# Approximate values from a learned model

| formula | symmetry | theory | remark | highest phonon wavenumber at q = 0 (without LO–TO splitting) [cm-1] |
|---|---|---|---|---|
| Ca13SbAs8P | Cm | ML-r²SCAN+rVV10 | without LO-TO splitting | 283 |
| Rb2Zn2Be2Si3O11 | Imma | ML-DFT-r2SCAN | without LO-TO splitting | 1103 |
| CaP3 | P-1 | ML-DFT-r2SCAN | without LO-TO splitting | 470 |
| HoMgGaAu2O7 | Imm2 | ML-DFT-r2SCAN | without LO-TO splitting | 705 |